Compound  Space group  System  Method  Remark  Result
Ni(001) on MgB-ended MgB2(10−14) (aluminium diboride structure)  -  -  ML-r2SCAN+rVV10  this method failed a lab check  work of separation 3.49 J/m²
KNaBSeS  P4/nmm  -  ML-r2SCAN+rVV10  without LO-TO splitting  highest zone-center phonon frequency 1064 cm-1
Pb$_{2}$Sb$_{2}$Se$_{2}$S$_{3}$  P$\bar{3}$m1  -  ML-r2SCAN+rVV10  -  hole mass 0.282 m_e
Ru(0001) on LiYF4(101) (scheelite structure)  -  -  ML-r2SCAN+rVV10 with HSE06 band edges  -  electron barrier 4.27 eV
HfZnB$_{4}$C$_{16}$N$_{16}$(10$\bar{1}$1) slab  P$\bar{3}$m1  -  ML-r2SCAN+rVV10  -  surface energy 0.28 J/m2
FeScSr$_{3}$O$_{6}$  R$\bar{3}$c  at 300 K  ML-r2SCAN meta-GGA  -  isotopically pure lattice thermal conductivity 5.5 W/(m K)
interface between Sr (111) and AlF$_{3}$ (01$\bar{1}$2)  -  -  ML-r2SCAN+rVV10 with HSE06 band edges  -  electron barrier 1.99 eV
WNb$_{3}$  Fm$\bar{3}$m  Nb hopping between interstitial positions, path: the easiest  ML-r2SCAN on a learned potential's paths  -  migration barrier 0.14 eV
interface between TiAl (101) and LiF (001)  -  -  ML-r2SCAN+rVV10  this method failed a lab check  work of separation 0.32 J/m²
GdSc15O24  C2  O vacancy, in the growth that favours it most  ML-r2SCAN with HSE06 band edges  further charges may be stable  formation energy with Fermi level in mid gap -0.89 eV
Ag$_{3}$Sb/AlGaN$_{2}$ (0001)  -  -  ML-r2SCAN meta-GGA  -  interface energy 1.36 J/m²
monolayer ZrS3 on W(110)  -  -  ML-r2SCAN+rVV10 with HSE06 band edges  this method failed a lab check  electron barrier -0.04 eV
La$_{0.5}$Y$_{0.5}$ScO$_{3}$/NaSbO$_{3}$ heterojunction on NaNbO$_{3}$(001)  -  -  an ML model of a dielectric-dependent hybrid + spin-orbit coupling  this method failed a lab check  hole barrier from the first layer into the second 0.93 eV
V(110) on VB(111) (CrB structure)  -  -  ML-r2SCAN+rVV10  this method failed a lab check  work of separation 5.63 J/m²
Ca$_{7}$ZrB$_{6}$O$_{18}$  R$\bar{3}$  one calcium and one zirconium atom with their lattice sites swapped, charge: 0  ML-r2SCAN meta-GGA  -  energy to exchange two nearby atoms 1.12 eV
CuAu(101) on YVO4(110) (zircon structure)  -  -  ML-r2SCAN+rVV10  this method failed a lab check  work of separation 0.61 J/m²